{"compound": "BaGa2Mg4Sn2Y3", "space_group": "Immm, no. 71", "method": "ML-r²SCAN", "ωp [eV]": 2.4}
{"compound": "P4/nmm BaHBr(001) on Fd-3m Si(110), fit 4", "method": "ML-r²SCAN+rVV10 with HSE06 band edges", "VBM of BaHBr relative to Si [eV]": -1.5}
{"compound": "AsNbTi", "space_group": "Pnma, no. 62", "system": "(110) face", "method": "ML-RPBE", "Ead of H using RPBE [eV]": -1.0}
{"compound": "1L-SnSe2/TaN(100) interface", "method": "ML-r²SCAN+rVV10", "ideal work of separation (unrelaxed) [J/m^2]": 3.6}
{"compound": "TiSi on AlSb(001)", "method": "ML-r²SCAN", "specific interface energy γi [J/m^2]": 1.3}
{"compound": "YF3(010) covered by IrO2(110)", "method": "ML-r²SCAN+rVV10", "remark": "this method failed a lab check", "interface separation energy [J/m^2]": 1.1}
{"compound": "Al6Fe2ScZr3", "space_group": "R3m, no. 160", "method": "ML-r²SCAN", "bulk modulus B [GPa]": 116}
{"compound": "amorphous MgHfO3 on monolayer MoS2", "method": "ML-r²SCAN with hybrid band edges", "remark": "a learned potential made the glass; this method failed a lab check", "CBM of MgHfO3 relative to MoS2 [eV]": 3.0}